Formula & Symmetry & Case & Functional & Remark & Result \\
\hline
Mn3Ir2O8 & C2/c & - & ML-r²SCAN+U & - & estimated energy gap 0.0 eV \\
Au$_{2}$Er$_{2}$In & P4/mbm, no. 127 & neutral In vacancy defect, In-rich limit & ML-r2SCAN & - & ΔE$_{f}$ 2.2 eV \\
CoMg$_{3}$ & P6$_{3}$cm, no. 185 & - & ML-r2SCAN & - & E$_{f}$ 0.1 eV atom⁻¹ \\
thallous fluoride(10$\bar{1}$0) surface & P6$_{3}$/mmc, no. 194 & from the bulk band edges & ML-HSE06 & - & ionisation energy 5.6 eV \\
largely disordered BaHf on amorphous SiO2 & - & - & ML-r2SCAN & a learned potential made the glass; this method failed a lab check & effective metal work function 2.8 eV \\
CaCu$_{2}$MnO$_{12}$S$_{2}$Se$_{2}$(001) surface & C2/c, no. 15 & from the bulk band edges & ML-r2SCAN & - & ionisation energy 6.4 eV \\
dilanthanum triselenide(10$\bar{1}$) surface & C2/c, no. 15 & from the bulk band edges & ML-r2SCAN & - & ionisation energy 5.3 eV \\
UB2C & Pbam & (010) surface & ML-r2SCAN & - & work function φ 3.5 eV \\